Formula & Symmetry & Method & Remark & R2SCAN gap with the coupling [eV] \\
\hline
potassium copper fluoride (K$_4$CuF$_5$) & R$\bar{3}$m & ML-r2SCAN + spin-orbit coupling & - & 1.95 \\
barium neodymium aluminum oxide (Ba$_2$NdAlO$_5$) & P2$_1$ & ML-r2SCAN + spin-orbit coupling & 4f levels left out & 4.29 \\
cesium thallium rhodium fluoride (Cs$_2$TlRh$_3$F$_{12}$) & P2$_1$ & ML-r2SCAN + spin-orbit coupling & - & 1.27 \\
lithium rhenium oxide (Li$_5$ReO$_6$) & C2/m & ML-r2SCAN + spin-orbit coupling & - & 2.47 \\
Na(NH$_3$)NH$_2$ & Pnma & ML-r2SCAN + spin-orbit coupling & - & 2.94 \\
Sr$_7$In$_2$As$_2$Se$_{11}$S$_2$ & Pnma & ML-r2SCAN + spin-orbit coupling & - & 1.77 \\
silver barium chloride (AgBaCl$_3$) & Pm$\bar{3}$m & ML-r2SCAN + spin-orbit coupling & - & 2.48 \\
GaSeF & Pnnm & ML-r2SCAN + spin-orbit coupling & - & 3.05 \\
barium scandium gallium oxide (BaScGa$_3$O$_7$) & Cmm2 & ML-r2SCAN + spin-orbit coupling & - & 4.02 \\
barium palladium titanium oxide (Ba$_4$PdTi$_2$O$_{10}$) & Cmce & ML-r2SCAN + spin-orbit coupling & - & 2.21 \\
C8H20N10Sr & P21/c & ML-r2SCAN + spin-orbit coupling & - & 4.81 \\
CuBi2TiO6 & R3 & ML-r2SCAN + spin-orbit coupling & - & 1.11 \\